| crystal | method | interfacial energy [J/m²] |
|---|---|---|
| Sm on β-Ga2O3(001) | ML-r2SCAN | -6.23 |
| ZrOs on β-Ga2O3(-201) | ML-r2SCAN | -1.19 |
| NbRh3 on InP(001) | ML-r2SCAN | 0.07 |
| Yb₃Ge₅/AlAs (001) | ML-r2SCAN | 0.24 |
| LaS/GaAs (001) | ML-r2SCAN | 0.40 |
| TiRh₃/4H-SiC (0001̄) | ML-r2SCAN | 0.76 |
| TiPt₃/3C-SiC (110) | ML-r2SCAN | 1.47 |
| Sc₂Pt/InGaP₂ (001) | ML-r2SCAN | -0.77 |
| ScNi₂/α-Ga₂O₃ (112̄0) | ML-r2SCAN | -3.34 |
| Hf₅Ge₃/ZnSe (110) | ML-r2SCAN | 0.27 |
| NbGa₃/GaAs (001) | ML-r2SCAN | 1.08 |
| IrSn/Si (111) | ML-r2SCAN | -0.25 |
| Ti₂AlN/ZnSe (001) | ML-r2SCAN | -0.95 |
| TiSi₂/AlN (0001̄) | ML-r2SCAN | 2.20 |
| TaAl₃/diamond (111) | ML-r2SCAN | 3.26 |
| CaAu5 on InAlAs2(110) | ML-r2SCAN | 0.18 |
| MoIr3 on ZnSe(001) | ML-r2SCAN | 1.86 |
| ZrAs/ZnO (101̄0) | ML-r2SCAN | -1.63 |
| Sc₅Sn₃/SiGe (110) | ML-r2SCAN | -0.14 |
| Be/InGaP₂ (110) | ML-r2SCAN | 1.58 |
| V3B2 on GaN(000-1) | ML-r2SCAN | 1.82 |
| RhTe₂/InGaAs₂ (110) | ML-r2SCAN | 0.54 |
| TiCu/diamond (110) | ML-r2SCAN | 2.37 |
| IrO₂/AlGaAs₂ (001) | ML-r2SCAN | -4.16 |